crystal & symmetry & case & functional & remark & result \\
\hline
amorphous Al$_{0.37}$Hf$_{0.25}$Y$_{0.22}$Si$_{0.16}$O$_{1.705}$ & - & - & ML-r2SCAN+rVV10 & a learned potential made the glass & formation energy E$_{f}$ -3.46 eV/atom \\
Mo & #229 & dilute Ga impurity & ML-r2SCAN meta-GGA & - & heat of solution ΔH$_{sol}$ from the pure element -0.22 eV \\
Ca$_{2}$ZnP$_{2}$ & #14 & Zn vacancy defect & ML-r2SCAN with HSE06 band edges & further charges may be stable & (0/-) charge transition level above the VBM 0.16 eV \\
ZrNCl monolayer/MoSi$_{2}$(110) interface & - & - & ML-r2SCAN+rVV10 with HSE06 band edges & this method failed a lab check & n-type Schottky barrier 0.11 eV \\
Pm-3m LaZn(100) on Pmn21 Cu2CdSiS4(010) & - & - & ML-r2SCAN+rVV10 with HSE06 band edges & this method failed a lab check & n-type Schottky barrier 0.83 eV \\
Sc$_{4}$RuGa$_{3}$ & #123 & - & ML-r2SCAN meta-GGA & - & resistivity ρ at 300 K 22.8 μΩ·cm \\
interface of Pb$_{0.5}$Sr$_{0.5}$ZrO$_{3}$ with Ca$_{0.5}$Ba$_{0.5}$SnO$_{3}$, (001) orientation, at the in-plane lattice constant of NdScO$_{3}$ & - & - & an ML model of a dielectric-dependent hybrid + SOC & this method failed a lab check & electron barrier from the first layer into the second layer -1.70 eV \\
amorphous Ge$_{6}$Sb$_{26}$Te$_{68}$ & - & - & ML-r2SCAN+rVV10 & a learned potential made the glass & density 5.81 g/cc \\